# Properties predicted by machine learning for known or invented materials

When crystalline Re3Ni on amorphous HfO2 is calculated with ML-DFT-r2SCAN (remark: a learned potential made the glass; this method failed a lab check), the effective work function is 4.36 eV.
When HfSi deposited on a-SiO2 is calculated with ML-DFT-r2SCAN (remark: a learned potential made the glass; this method failed a lab check), the effective work function is 3.87 eV.
We ran ML-DFT-r2SCAN on Cd3Pd deposited on a-ZrO2 (remark: a learned potential made the glass; this method failed a lab check) and found that its effective work function is 3.94 eV.
We ran ML-DFT-r2SCAN on RuNi deposited on a-ZrO2, with 4.5 O/nm² at the interface (remark: a learned potential made the glass; this method failed a lab check) and found that its effective work function is 4.97 eV.
We ran ML-DFT-r2SCAN on W3Lu on amorphous HfO2 with 4.5 O/nm² between them (remark: a learned potential made the glass; this method failed a lab check) and found that its effective work function is 3.65 eV.
When AuHf on amorphous Al2O3 is calculated with ML-DFT-r2SCAN (remark: a learned potential made the glass; this method failed a lab check), the effective work function is 3.83 eV.
We ran ML-DFT-r2SCAN on crystalline Hf3TaN4 on amorphous Al2O3 (remark: a learned potential made the glass; this method failed a lab check) and found that its effective work function is 4.93 eV.
We ran ML-DFT-r2SCAN on Mo3Ni deposited on a-HfO2 (remark: a learned potential made the glass; this method failed a lab check) and found that its effective work function is 3.95 eV.